Surrogate-model predictions:

| compound | symmetry | method | predicted E_g^dir [eV] |
|---|---|---|---|
| Na2ScInGe4O12 | C2 | ML-r²SCAN | 3.92 |